Calculated results with some random noise added

## GaP (space group F-43m), Ge on the Ga site paired with a Ga vacancy carrying total charge -2, zinc-blende
approximate r2SCAN results
hopping barrier for long-range diffusion (in all three dimensions): 2.34 eV

## rutile TiO2, interstitial La atom in charge state +3
approximate r2SCAN results
remark: The r2SCAN search in the smaller supercell gave a path whose top lies 0.3 eV above this path's highest saddle in that same cell; r2SCAN's barrier changed by -0.38 eV from the smaller supercell to the larger, so it may not be converged in the cell's size; In r2SCAN a form with the displaced host atom further from the guest, or the host further rearranged, lies up to 0.7 eV below the lowest compact form
kinetic barrier to long-range diffusion (in all three dimensions): 1.85 eV